Machine-learning estimates, not calculations

The nearest-neighbour pair of W substituting for Al and Be on the Al sublattice in wurtzite AlN was studied in ML-HSE06 (remark: shallow levels aren't counted), where its position of the 0/-1 level above the VBM equals 4.41 eV.

Within ML-predicted HSE06, a Mn_La substitution paired with an extra, interstitial Cr atom in hexagonal La2O3 (space group P-3m1) is found to have a binding energy for Mn_La(+2) + Cr_i(+4) → Mn_La–Cr_i(+6) of -0.11 eV.